Within ML-r2SCAN+D4, CsCd2I4Cl5 [Cm, no. 8] is found to have a calculated density of 4.04 g/cc.